Ba2RhNiSi2 (barium rhodium nickel silicide) (P-4m2, #115); ML-r2SCAN+rVV10; predicted band gap including spin-orbit coupling 0.00 eV
intermetallic BaSr2Bi7Pd9 (P2/c, #13); ML-r2SCAN+rVV10; 13 component of the elastic stiffness tensor in Voigt notation 63 GPa
Cs2NaZr3Ge2Au3O13 (C2/m, #12); ML-HSE; predicted band gap including spin-orbit coupling 2.96 eV
In0.5Ga0.5P/AlAs0.4375P0.5625 on AlAs0.625P0.375(110); ML-HSE06 + SOC; predicted bandgap of AlAs0.4375P0.5625 2.09 eV
P3H9Cl2N5 (P21/m, #11); ML-r2SCAN+rVV10 shifted to the HSE06 gap; double refraction for 589 nm light 0.098
Ru(0001) on top of C-ended Ti3AlC(001); ML-r2SCAN+rVV10 (remark: this method failed a lab check); work of adhesion (capped at twice the metal surface energy) 4.41 J/m²
intermetallic MgScCoPt (F-43m, #216); ML-r²SCAN; 44 component of the elastic stiffness tensor in Voigt notation 71.1 GPa
Cr4Ge3 (P2/m); ML-r²SCAN; volume 15.2 Å^3/atom
RbLaS2(10-14)/Cu2S(101); ML-r2SCAN+rVV10; interface dipole -1.49 eV
intermetallic Al6VFe3Co2 (Pmmm, #47); ML-r²SCAN; elastic modulus (E) 224 GPa
intermetallic SnZn6 (Fm-3m, #225); ML-r²SCAN; D(EF) 0.314 per eV per atom
KAg2IrCl8 (potassium silver iridium chloride) (P2/m, #10); ML-r2SCAN+rVV10; predicted band gap including spin-orbit coupling 0.01 eV